Estimated by a model fitted to DFT

calcium chromate (110)/Na₂PtO₂(011) junction by ML-predicted r2SCAN+rVV10 → work of separation 0.66 J/m^2